Surrogate-model predictions

ML-estimated r²SCAN+rVV10 predicts that a film of BN(110) [F4̄3m] on SrMg₂As₂(101̄1) [P3̄m1] has a work of interfacial separation of 0.58 J/m^2.

ML-estimated r²SCAN+rVV10 predicts that the Zn(0001)–NbC(001) interface (remark: this method has passed no lab check, and failed one on pairs that react) has a work of separation (WoS) of 1.5 J/m^2.

ML-estimated r²SCAN+rVV10 gives a film of MoO₂(100) [P4₂/mnm] on Au(110) [Fm3̄m] a work of interfacial separation of 0.71 J/m^2.

ML-estimated r²SCAN+rVV10 gives a film of NiSb₂(010) [Pnnm] on AlNbO₄(201̄) [C2/m] (remark: this method failed a lab check: work of separation) a work of interfacial separation of 0.33 J/m^2.

ML-estimated r²SCAN+rVV10 gives a film of TiAl(101) [P4/mmm] on Nb₃Si₂(111) [P4/mbm] a work of interfacial separation of 3.64 J/m^2.

ML-estimated r²SCAN+rVV10 predicts that a film of PtSn(101̄0) [P6₃/mmc] on TiGa₃(101) [I4/mmm] has a work of interfacial separation of 2.02 J/m^2.

ML-estimated r²SCAN+rVV10 predicts that a film of Y₃Ge₅(011) [Fdd2] on Cu₂CdSnS₄(001) [I4̄2m] (remark: this method failed a lab check: work of separation) has a work of interfacial separation of 1.24 J/m^2.

ML-estimated r²SCAN+rVV10 predicts that a film of PbTiO₃(100) [P4mm] on CaZn₂As₂(101̄1) [P3̄m1] has a work of interfacial separation of 1.15 J/m^2.

ML-estimated r²SCAN+rVV10 predicts that a film of Co₂Al₉(101) [P2₁/c] on GeSb₂Te₄(0001) [R3̄m] (remark: this method failed a lab check: work of separation) has a work of interfacial separation of 1.13 J/m^2.

ML-estimated r²SCAN+rVV10 predicts that I41md TaAs(103) on P-3m1 MgO2H2(0001) (remark: this method failed a lab check: work of separation) has a work of interfacial separation of 0.4 J/m^2.

ML-estimated r²SCAN+rVV10 predicts that a film of IrGe₄(101̄0) [P3₁21] on KMgF₃(100) [Pm3̄m] (remark: this method failed a lab check: work of separation) has a work of interfacial separation of 0.34 J/m^2.

ML-estimated r²SCAN+rVV10 gives Imm2 Cu2SnTe3(010) on P21/m MoTe2(001) a work of interfacial separation of 0.26 J/m^2.